# Learned estimates of DFT results (not first-principles results)

[ML-r2SCAN] AlIn3Ga2Fe6O18 (P-1): bulk modulus = 184 GPa
[ML-r2SCAN, averaged at 300 K, over all directions] C5H6Br2N2 (Cmce): mean hole mass = 4 mₑ
[ML-r2SCAN+rVV10 with HSE06 band edges] SrTlBr3 (Pnnn), hydrogen interstitial defect (remark: further charges may be stable): transition level above valence band (+1/0) = 2.3 eV
[ML-r2SCAN] Al5Rh2Ta (I4/mmm): bulk modulus = 170 GPa